formula  symmetry  system  theory  remark  result
ordered Ba₀.₅Sr₀.₅Pd₅(001) slab  #47  -  ML-r2SCAN  -  surface energy 1.3 J/m2
amorphous Si₀.₆As₀.₄O₂.₂/SiGe heterojunction  -  -  ML-r2SCAN with hybrid band edges  a learned potential made the glass; this method failed a lab check  conduction band offset ΔEc (positive if lower in the semiconductor) 2.4 eV
GaScTeO₆  #102  Sc self-interstitial, in the growth that favours it most  ML-r2SCAN with HSE06 band edges  further charges may be stable  defect formation energy with EF halfway between the VBM and CBM 3.4 eV
Al₀.₈₇₅Ga₀.₁₂₅As/GaAs₀.₈₇₅P₀.₁₂₅ heterojunction on a (001) GaAs substrate  -  -  ML-HSE06 + spin-orbit coupling  this method failed a lab check  conduction band offset ΔEc (positive if lower in the first layer) -0.1 eV
FeAu₂O₄  #227  -  ML-r2SCAN  -  shear modulus 23 GPa
SnMnTaGeO₇  #12  Ge vacancy migration, ion charge: 2, path: the easiest  ML-HSE06 on a learned potential's paths  -  migration energy ΔEm 2.3 eV
Rh₄Ni₅Zn₄La₅  #6  -  ML-r2SCAN  -  estimated Eg 0.0 eV
Cr2CN  Pmm2  (112) surface  ML-r2SCAN  -  surface energy 3.2 J/m2
YCu3Co4Pd12  Im-3  -  ML-r2SCAN+U  without LO-TO splitting  highest-frequency Γ mode without LO–TO splitting 255 1/cm
Re in Pt at 600 K  -  -  ML-r2SCAN  -  grain-boundary segregation free energy ΔG_seg 0.0 eV
Cd₃Te₂O  #164  at 300 K  ML-r2SCAN+rVV10  -  isotopically pure lattice thermal conductivity 1.0 W m⁻¹ K⁻¹
amorphous Si₀.₈₉Ti₀.₁₁O₁.₁₅N₀.₅₇  -  -  ML-HSE06  a learned potential made the glass  estimated bandgap with tail states 3.1 eV